a-Hf17Ti16.3O66.7 | ML-r2SCAN+rVV10 (remark: a learned potential made the glass) | elastic modulus 136 GPa
graphite–ML α-In2Se3 (tetrahedral In down) interface | ML-r2SCAN+rVV10 | rigid work of separation 0.27 J m-2
crystalline Os3Ru in contact with a-HfO2, interfacial oxygen 2 nm⁻² | ML-r²SCAN (remark: a learned potential made the glass; this method failed a lab check) | effective workfunction Φ_eff 4.79 eV
monolayer Bi2Te3 on Td-WTe2 | ML-r2SCAN+rVV10 | rigid work of separation 0.25 J m-2